Learned estimates of DFT results (not first-principles results).

When HfLu on an a-HfO₂ substrate is calculated with ML-DFT-r2SCAN (remark: a learned potential made the glass), the work of separation with slabs frozen at the interface geometry is 3.94 J m⁻². We ran ML-DFT-r2SCAN on triclinic Ca₄P₆O₁₉ (space group P1̄) and found that its conduction-band effective mass is 0.56 m_e. We ran ML-DFT-HSE06 on monoclinic Hf₇H₉GaO (space group Pc) and found that its predicted energy gap is 0.00 eV. When trigonal Ca₂AuMg₃As₄ (space group P3̄m1) is calculated with ML-DFT-r2SCAN, the predicted energy gap is 0.00 eV. When Mg₅₅.₆O₂₂.₂N₂₂.₂ glass is calculated with ML-DFT-r2SCAN (remark: a learned potential made the glass), the εs is 11.6. When the β-Al₀.₇₅In₀.₅Ga₀.₇₅O₃/β-Ga₂O₃ heterojunction, (010) orientation, at the in-plane lattice constant of β-In₀.₅Ga₁.₅O₃ is calculated with an ML model of a dielectric-dependent hybrid + SOC (remark: this method failed a lab check), the VBM of β-Al₀.₇₅In₀.₅Ga₀.₇₅O₃ relative to β-Ga₂O₃ is -0.04 eV. We ran ML-r2SCAN+U on HfAg2SrO4 (space group P-3m1) and found that its conduction-band effective mass is 0.61 m_e. When MnPdF6 (space group R-3) is calculated with ML-r2SCAN+U (remark: without LO-TO splitting), the highest-frequency Γ mode without LO–TO splitting is 534 1/cm. We ran ML-DFT-r2SCAN on the (130) face of tetragonal AgRhS₂ (space group I4₁/a) and found that its ionization energy is 5.46 eV. We ran ML-DFT-HSE06 on amorphous Ta46Si38Al16 oxide (remark: a learned potential made the glass) and found that its predicted Eg including tail states is 4.88 eV. When Zr₂₃.₆Nb₁₂.₂O₃₇.₂N₂₇ glass is calculated with ML-r2SCAN+rVV10 (remark: a learned potential made the glass), the energy of formation is -2.57 eV atom⁻¹. We ran ML-r2SCAN+rVV10 on the (101̄7) face of rhombohedral KSmSe₂ (space group R3̄m) (from the bulk band edges) (remark: 4f levels left out) and found that its ionization energy is 4.80 eV.